Estimates for ideal, clean interfaces

Task: estimate the ML-predicted r2SCAN+rVV10 result for hexagonal CuScO2(11-20) covered by orthorhombic CaTiO3(010).
Answer: work of interfacial separation 1.7 J m-2

Q: What does ML-predicted r2SCAN+rVV10 give for cuprite Cu2O(111) covered by zircon-type CaCrO4(110)?
A: The work of interfacial separation is 1.1 J m-2.

Q: What does ML-predicted r2SCAN+rVV10 give for cubic ZrRu(100) covered by tetragonal WSi2(001)?
A: The work of interfacial separation is 5.5 J m-2.

Task: estimate the ML-predicted r2SCAN+rVV10 result for the interface between Pt3Sn(111) and Ta-terminated tungsten carbide-type TaN(10−12) (remark: this method has passed no lab check, and failed one on pairs that react).
Answer: work of separation (WoS) 4.5 J m-2